Task: estimate the ML-r2SCAN+rVV10 result for hexagonal aluminum nitride (10$\bar{1}$0) deposited on tetragonal CuBSe$_{2}$(101) (remark: this method failed a lab check).
Answer: work of separation W$_{sep}$ 1.35 J m⁻²

Task: estimate the ML-r2SCAN+rVV10 result for α-Ge$_{3}$N$_{4}$(10$\bar{1}$0) deposited on tetragonal digallium pentatelluride (100) (remark: this method failed a lab check).
Answer: work of separation W$_{sep}$ 0.93 J m⁻²

Task: estimate the ML-r2SCAN+rVV10 result for P21/m MoTe2(001) on Ia-3 Lu2O3(110) (remark: this method failed a lab check).
Answer: work of separation W$_{sep}$ 0.47 J m⁻²

Q: What does ML-r2SCAN+rVV10 give for Pm-3m YMg(100) on Fm-3m SnF3(110) (remark: this method failed a lab check)?
A: The work of separation W$_{sep}$ is 4.52 J m⁻².

Task: estimate the ML-r2SCAN+rVV10 result for tetragonal Nb$_{5}$Te$_{4}$(110) deposited on orthorhombic bismuth metasilicate (110) (remark: this method failed a lab check).
Answer: work of separation W$_{sep}$ 0.76 J m⁻²

Q: What does ML-r2SCAN+rVV10 give for tetragonal Nb$_{21}$S$_{8}$(110) deposited on zircon-type hafnium silicate (100) (remark: this method failed a lab check)?
A: The work of separation W$_{sep}$ is 1.67 J m⁻².

Q: What does ML-r2SCAN+rVV10 give for hexagonal molybdenum disulfide (0001) deposited on half-Heusler HoNiSb(100) (remark: this method failed a lab check)?
A: The work of separation W$_{sep}$ is 1.03 J m⁻².

Q: What does ML-r2SCAN+rVV10 give for tetragonal RuIn$_{3}$(100) deposited on B1 cadmium oxide (100) (remark: this method failed a lab check)?
A: The work of separation W$_{sep}$ is 1.32 J m⁻².